Machine-learning estimates, not calculations

When a vacancy of N next to interstitial Li in wurtzite GaN (P63mc) is calculated with ML-estimated HSE06 (remark: shallow levels aren't counted), the position of the +2/+1 level above the VBM is 2.38 eV.
We ran ML-estimated HSE06 on Ti replacing a Zr atom beside Si on the O site in baddeleyite (ZrO2) (remark: shallow levels aren't counted) and found that its 0/-2 ionization level above the VBM is 3.37 eV.
We ran ML-estimated HSE06 on the first-neighbour pair formed by an extra Na atom between lattice sites and N at an interstitial site in zinc-blende GaAs and found that its binding energy of the complex formed via N_i(0) + Na_i(+1) → N_i–Na_i(+1) is 0.36 eV.
When the Ga_Sb-Ta_Ga complex in zinc-blende GaSb is calculated with ML-predicted HSE06, the complex binding energy for total charge 0 is 0.47 eV.
When a single Se atom replacing C and one As atom in place of a host C atom on neighbouring sites in diamond is calculated with ML-HSE06, the energy lowering upon pairing, As_C(0) + Se_C(0) → As_C–Se_C(0) is 1.46 eV.
We ran ML-estimated HSE06 on the Ga_N-Y_Si complex in Si2N2O (Cmc21) and found that its binding energy (positive if they attract) (Fermi level at the valence band's top) is 3.63 eV.
When Re_Zn with a neighbouring V_Zn carrying total charge -2 in ZnO (P63mc) (wurtzite) is calculated with estimated r2SCAN, the migration enthalpy is 1.87 eV.
We ran ML-HSE06 on an extra Cu atom between lattice sites directly beside Ag substituting for Si in diamond cubic Si (Fd-3m) (remark: shallow levels aren't counted) and found that its transition level above valence band (0/-1) is 0.75 eV.